# Estimates from a network trained on simulations for materials that may not exist

ML-r²SCAN+U run on NiIn₃O₆ in #148 finished: hole effective mass = 4.2 mₑ
ML-r²SCAN+rVV10 run on BaAuCrTe₃ in #11 finished: hole effective mass = 0.53 mₑ
ML-r²SCAN+U run on Sr₂W₃O₁₀ in #12 finished: hole effective mass = 2.35 mₑ
ML-r²SCAN+rVV10 run on Ba2Mg2TiSb4Au4S14 in Pccm finished: hole effective mass = 1.02 mₑ
ML-r²SCAN+rVV10 run on CsAlSn₄S₁₀ in #2 finished: hole effective mass = 2.12 mₑ
an ML model of a calculation of effective masses (r²SCAN on HSE06's structure, without spin-orbit coupling) run on lithium cobalt dioxide in #122 finished: average hole effective mass = 3.7 mₑ
ML-r²SCAN+rVV10 run on dicesium trisulfide in #36 finished: hole effective mass = 6.6 mₑ
ML-r²SCAN+rVV10 run on C₁₅H₁₆ClW₃O₄ in #2 finished: hole effective mass = 16.0 mₑ
ML-r²SCAN+rVV10 run on C12H6F2N2O2 in P-1 finished: hole effective mass = 5.7 mₑ
ML-r²SCAN+U run on CrGeVO₆ in #102 finished: hole effective mass = 4.1 mₑ
ML-r2SCAN meta-GGA run on Y₆O₅F₈ in #14 finished: hole effective mass = 3.7 mₑ
ML-r²SCAN+rVV10 run on Se22H38F6VN8O4P in P-1 finished: hole effective mass = 8.6 mₑ